Surrogate-model predictions

Task: estimate the surrogate HSE06 result for substitutional arsenic on the hafnium sublattice paired with an extra, interstitial hydrogen atom in HfZrO4 [Pc] (an ordered alloy) (remark: shallow levels aren't counted).
Answer: energy of the +2/0 transition below the conduction band bottom 2.41 eV

Task: estimate the estimated HSE06 result for a complex of an extra, interstitial lithium atom and a Si_i interstitial in silicon (remark: shallow levels aren't counted).
Answer: transition level below conduction band (+3/+1) 1.01 eV

Q: What does ML-estimated HSE06 give for As on N's site next to interstitial Co in wurtzite AlN (remark: shallow levels aren't counted)?
A: The transition level below conduction band (+2/+1) is 3.75 eV.